## tetragonal Ir4CrRu [P4/mmm]
ML-r2SCAN results
enthalpy of formation: -0.10 eV/atom

## orthorhombic Ba2In4Fe2Si3Se14O2 [P2_12_12_1]
ML-r2SCAN+rVV10 results
enthalpy of formation: -1.10 eV/atom